Estimates for ideal, clean interfaces

When PaAs(100) covered by Ta₂Si(101) is calculated with ML-r2SCAN+rVV10, the interface separation energy is 2.9 J/m^2. We ran ML-r2SCAN+rVV10 on K₂SnCl₆(111) covered by Ru(0001) (remark: this method failed a lab check: work of separation) and found that its interface separation energy is 0.9 J/m^2. We ran ML-r2SCAN+rVV10 on P63/mmc Ti3Al(0001) on Fm-3m Co2FeAl(110) and found that its interface separation energy is 4.6 J/m^2. We ran ML-r2SCAN+rVV10 on LiAlSi(110) covered by MgTe₂(110) and found that its interface separation energy is 1 J/m^2. We ran ML-r2SCAN+rVV10 on PaN(100) covered by ScNi₂(100) and found that its interface separation energy is 3.4 J/m^2. When Pt₅Se₄(001) covered by α-W(110) is calculated with ML-r2SCAN+rVV10, the interface separation energy is 2.8 J/m^2. We ran ML-r2SCAN+rVV10 on K₂S(111) covered by TbMg(111) (remark: this method failed a lab check: work of separation) and found that its interface separation energy is 0.9 J/m^2. We ran ML-r2SCAN+rVV10 on Mo₃B₂(201) covered by Ni₃Se₂(011̄2) and found that its interface separation energy is 3.3 J/m^2. When Rh(111) covered by HoMg(110) is calculated with ML-r2SCAN+rVV10, the interface separation energy is 4.2 J/m^2. When Cmcm ScSi(010) on P6/mmm LaCu2(10-11) is calculated with ML-r2SCAN+rVV10, the interface separation energy is 2.1 J/m^2. When BaMg₂P₂(0001) covered by CuAlSe₂(110) is calculated with ML-r2SCAN+rVV10, the interface separation energy is 0.8 J/m^2. We ran ML-r2SCAN+rVV10 on Pa-3 PdAs2(110) on P4/mmm CoPt(100) and found that its interface separation energy is 2.8 J/m^2. We ran ML-r2SCAN+rVV10 on ZnF₂(100) covered by RbN₃(001) and found that its interface separation energy is 0.5 J/m^2. When Pm-3m LuPd(100) on Fm-3m CeO2(111) is calculated with ML-r2SCAN+rVV10 (remark: this method failed a lab check: work of separation), the interface separation energy is 3.1 J/m^2. When AlP(100) covered by cubic La(100) is calculated with ML-r2SCAN+rVV10 (remark: this method failed a lab check: work of separation), the interface separation energy is 2.6 J/m^2. When SrMoO₄(001) covered by BaO(100) is calculated with ML-r2SCAN+rVV10, the interface separation energy is 0.7 J/m^2. We ran ML-r2SCAN+rVV10 on CdP₂(100) covered by TiH₂(101) (remark: this method failed a lab check: work of separation) and found that its interface separation energy is 0.9 J/m^2. When TlBiS₂(101̄4) covered by Al(110) is calculated with ML-r2SCAN+rVV10 (remark: this method failed a lab check: work of separation), the interface separation energy is 1 J/m^2. When TmMg(100) covered by Re(101̄0) is calculated with ML-r2SCAN+rVV10, the interface separation energy is 3.6 J/m^2. We ran ML-r2SCAN+rVV10 on the Ce(111)–C-terminated Ti₃AlC(001) interface (remark: this method has passed no lab check, and failed one on pairs that react) and found that its work of interfacial separation per unit area is 2.7 J/m^2. When P-6m2 MoP(0001) on Cmcm TaB(010) is calculated with ML-r2SCAN+rVV10, the interface separation energy is 6.1 J/m^2. When Ni₂B(101) covered by TiGe₂(111) is calculated with ML-r2SCAN+rVV10, the interface separation energy is 3.4 J/m^2. We ran ML-r2SCAN+rVV10 on LiCl(100) covered by RbNdO₂(0001) and found that its interface separation energy is 0.2 J/m^2. When GaSb(110) covered by NdHg(110) is calculated with ML-r2SCAN+rVV10 (remark: this method failed a lab check: work of separation), the interface separation energy is 1.4 J/m^2.